Learned estimates of DFT results (not first-principles results).

We ran ML-r2SCAN on a RuTi/HfSiO$_4$ gate stack (remark: a learned potential made the glass) and found that its rigid work of separation is 2.26 J/m².
When crystalline Al on amorphous SiO2 is calculated with ML-r2SCAN (remark: a learned potential made the glass), the rigid work of separation is 0.87 J/m².
We ran ML-r2SCAN on a Nb$_3$Y/HfO$_2$ gate stack, with 4.5 O/nm² at the interface (remark: a learned potential made the glass) and found that its rigid work of separation is 3.49 J/m².
When largely disordered Tc3Al on amorphous HfSiO4 with 2 O/nm² between them is calculated with ML-r2SCAN (remark: a learned potential made the glass), the rigid work of separation is 1.52 J/m².